{"compound": "monoclinic YNbO4 (010) contacted by tetragonal HfH2 (112)", "method": "ML-r2SCAN+rVV10 with HSE06 band edges", "remark": "this method failed a lab check", "electron barrier [eV]": 0.6}
{"compound": "B1 LiH (100) contacted by cubic HfRu (100)", "method": "ML-r2SCAN+rVV10 with HSE06 band edges", "remark": "this method failed a lab check", "electron barrier [eV]": 0.7}
{"compound": "GaSe (0001) (P63/mmc) contacted by TiSi2 (010) (Cmcm)", "method": "ML-r2SCAN+rVV10 with HSE06 band edges", "remark": "this method failed a lab check", "electron barrier [eV]": 0.3}
{"compound": "monoclinic As2Te3 (001) contacted by H-phase Ti2AlN (0001)", "method": "ML-r2SCAN+rVV10 with HSE06 band edges", "remark": "this method failed a lab check", "electron barrier [eV]": 0.1}
{"compound": "Pm-3m YMg(100) on P63/mmc LaSeF(0001)", "method": "ML-r2SCAN+rVV10 with HSE06 band edges", "remark": "this method failed a lab check", "electron barrier [eV]": -0.3}
{"compound": "matlockite-type BaHBr (001) contacted by tetragonal NbAs (001)", "method": "ML-r2SCAN+rVV10 with HSE06 band edges", "remark": "this method failed a lab check", "electron barrier [eV]": 1.0}
{"compound": "Pm-3m MgAu(100) on Pm-3m ScF3(100)", "method": "ML-r2SCAN+rVV10 with HSE06 band edges", "remark": "this method failed a lab check", "electron barrier [eV]": 1.1}
{"compound": "cubic CaO (100) contacted by fluorite-type PtIn2 (111)", "method": "ML-r2SCAN+rVV10 with HSE06 band edges", "remark": "this method failed a lab check", "electron barrier [eV]": 2.4}
{"compound": "rhombohedral LiTaO3 (11-20) contacted by cubic NdSe (100)", "method": "ML-r2SCAN+rVV10 with HSE06 band edges", "remark": "this method failed a lab check; 4f levels left out", "electron barrier [eV]": 0.4}
{"compound": "rhombohedral CdCl2 (0001) contacted by fcc Ni (111)", "method": "ML-r2SCAN+rVV10 with HSE06 band edges", "remark": "this method failed a lab check", "electron barrier [eV]": 0.4}
{"compound": "orthorhombic CaB2O4 (001) contacted by full-Heusler Co2FeAl (111)", "method": "ML-r2SCAN+rVV10 with HSE06 band edges", "remark": "this method failed a lab check", "electron barrier [eV]": 2.6}
{"compound": "tetragonal InGaSb2 (100) [zincblende (110)] contacted by body-centered cubic Na (111)", "method": "ML-r2SCAN+rVV10 with HSE06 band edges", "remark": "this method failed a lab check", "electron barrier [eV]": -0.1}
{"compound": "high-temperature hexagonal BaAl2O4 (0001) contacted by hexagonal CuS (0001)", "method": "ML-r2SCAN+rVV10 with HSE06 band edges", "remark": "this method failed a lab check", "electron barrier [eV]": 2.3}
{"compound": "trigonal Sm2O2Se (01-11) contacted by tetragonal TiAl3 (112)", "method": "ML-r2SCAN+rVV10 with HSE06 band edges", "remark": "this method failed a lab check; 4f levels left out", "electron barrier [eV]": 0.9}
{"compound": "M-fergusonite PrNbO4 (010) contacted by CaF2-type NiSi2 (110)", "method": "ML-r2SCAN+rVV10 with HSE06 band edges", "remark": "this method failed a lab check; 4f levels left out", "electron barrier [eV]": 0.8}
{"compound": "cubic ScAuSn (110) contacted by orthorhombic ScSi (111)", "method": "ML-r2SCAN+rVV10 with HSE06 band edges", "remark": "this method failed a lab check", "electron barrier [eV]": 0.2}